crystal; space group; case; method; remark; result
monolayer GaTe on NbN(100); -; -; ML-r²SCAN+rVV10 with HSE06 band edges; this method failed a lab check; Ec − EF at the interface 0.28 eV
Si(111) with a TaMoN overlayer; -; -; ML-r²SCAN with HSE06 band edges; this method failed a lab check; Ec − EF at the interface 0.51 eV
Ag5Pb4Ga2; C2/m; -; ML-DFT-r2SCAN; -; free-carrier plasma frequency 4.81 eV
ZrCuSb2(010) surface; Pmmn; -; ML-DFT-r2SCAN; -; E_vac − EF 4.59 eV
Y2SiO5(10-1) (C2/c) grown on GeTe(111) (Fm-3m); -; -; ML-r²SCAN+rVV10 with HSE06 band edges; -; valence band step from GeTe to Y2SiO5 -4.23 eV
ZnGa2SnN4; I-42m; interstitial Zn (Zn_i) diffusion, ion charge: 2, path: the easiest; ML-r²SCAN on a learned potential's paths; -; activation barrier for hopping 0.97 eV
Si0.21875Ge0.75Sn0.03125/Ge on Si0.75Ge0.25(001); -; -; ML-HSE06 with spin–orbit coupling; this method failed a lab check; valence band step from Ge to Si0.21875Ge0.75Sn0.03125 -0.16 eV
Pt2N3; Immm; N migration by the vacancy mechanism, path: the easiest; ML-r²SCAN+rVV10 on a learned potential's paths; -; activation barrier for hopping 1.97 eV
Mg2CuAu2(131) surface; C2/m; -; ML-DFT-r2SCAN; -; surface energy per unit area 0.97 J/m^2
Lu3Sc27Pt2O14; Pca2_1; -; ML-DFT-r2SCAN; -; free-carrier plasma frequency 1.57 eV
Ti(CO3)2; Pa-3; -; ML-DFT-r2SCAN; -; average electron effective mass 1.59 m₀
c-BN(001) with a Bi overlayer; -; -; ML-r²SCAN with HSE06 band edges; this method failed a lab check; Ec − EF at the interface 3.09 eV
zircon-type ZrSiO4; -; Nb substituting for Zr; ML-DFT-HSE06; further charges may be stable; (+1/0) CTL above the VBM 3.70 eV
LuBa2AgV2O9; P-3m1; (10-12) surface; an ML model of the study of adsorption in HSE06 (starting from r²SCAN's structures); -; oxygen adsorption energy calculated with the HSE06 hybrid functional 2.85 eV
Cs8UMn3I5Cl13; Fmmm; -; ML-r²SCAN+U+rVV10; -; shear modulus G 8.1 GPa
Rb2SrNpSe4; Pna2_1; -; ML-DFT-HSE06; -; estimated band gap 1.94 eV